Rough figures, taken from calculations and perturbed at random.

Using approximate r2SCAN+rVV10 with HSE06 band edges, we find that the valence offset (film less substrate) for orthorhombic Ag3PS4(110)/zircon-type GdVO4(110) (remark: 4f levels left out) is 2.59 eV.
Here the valence offset (film less substrate) for I-42d SiO2(110) on P21/m ZrSe3(001) is given by approximate r2SCAN+rVV10 with HSE06 band edges as about -2.7 eV.
Density functional theory with approximate r2SCAN+rVV10 with HSE06 band edges puts the valence offset (film less substrate) for orthorhombic PbZrO3(100)/cubic BAs(110) at -1.21 eV.
For tetragonal PrOI(001)/hexagonal LaSeF(10-10) (remark: 4f levels left out), approximate r2SCAN+rVV10 with HSE06 band edges gives the valence offset (film less substrate) as about -0.63 eV.
Density functional theory with approximate r2SCAN+rVV10 with HSE06 band edges puts the valence offset (film less substrate) for monoclinic As2Te3(201)/hexagonal WS2(0001) at 0.3 eV.
Result for cubic Ge(111)/triclinic Bi4O7(010), approximate r2SCAN+rVV10 with HSE06 band edges level, valence offset (film less substrate): 1.0 eV.
Question: For R-3m CdCN2(01-12) on F-43m SiC(110), what is the valence offset (film less substrate) in approximate r2SCAN+rVV10 with HSE06 band edges? Answer: -0.25 eV.
